Approximate values: calculated results with some random noise added.

The migration barrier (within the (0 0 1) plane) obtained with approximate DFT-HSE06 for interstitial Fe diffusion in tetragonal SnO (P4/nmm, No. 129, charge state +1, unpaired electrons: 3) is 0.10 eV.
For the work of separation for the Re(0001)/ZnO(10−10) (wurtzite structure) interface (remark: this method failed a lab check: a work of adhesion's change between two substrates), the approximate r²SCAN+rVV10 value is 1.9 J/m².
Next is substitutional B on the Ge site at the GaAs/Ge(110) interface (1.46×10¹⁴ cm⁻²), where approximate DFT-HSE06 puts the segregation energy (from the interior of Ge) at 0.0 eV.
Approximate r²SCAN+rVV10 with HSE06 band edges hole barrier from the lower sheet into the upper for monolayer Mg(OH)2 stacked on monolayer SnSb2Te4 (remark: this method failed a lab check: barrier for holes): about 1.06 eV.
The predicted hole barrier for the amorphous HfO2–crystalline WAlC2 interface (remark: a learned potential made the glass; doubtful), using approximate r²SCAN with HSE06 band edges, is about 3.57 eV.
We report the approximate r²SCAN+rVV10 with HSE06 band edges electron barrier for cubic BP(110) covered by cubic Ir2P(110) (remark: this method failed a lab check: a barrier's change between two metals on one substrate) as about 0.95 eV.
